Machine-learning estimates, not calculations

Calculations on diffusing Co interstitials carrying total charge 0 in SiC (3C) with ML-predicted r2SCAN yield a migration energy of 1.61 eV.